According to ML-r²SCAN, Ti5NiRu6 in No. 71 has a daylight transmittance of a 10 nm film of 11.0 %. According to ML-r²SCAN, AuSi in Cmcm has a daylight transmittance of a 10 nm film of 22.7 %. At the ML-r²SCAN level, MoCr2Zn in No. 123 shows a daylight transmittance of a 10 nm film of 13.1 %. At the ML-r²SCAN level, Ba2ZrFe2Ni2Sn in P63/mmc shows a daylight transmittance of a 10 nm film of 29.2 %. At the ML-r²SCAN level, Sr2AgAu5 in No. 63 shows a daylight transmittance of a 10 nm film of 35.7 %. According to ML-r²SCAN, MgCrRh6 in No. 123 has a daylight transmittance of a 10 nm film of 12.3 %. At the ML-r²SCAN level, V3IrPt2 in No. 167 shows a daylight transmittance of a 10 nm film of 11.4 %. At the ML-r²SCAN level, Hf2Au3AlSn4 in P-42m shows a daylight transmittance of a 10 nm film of 16.1 %.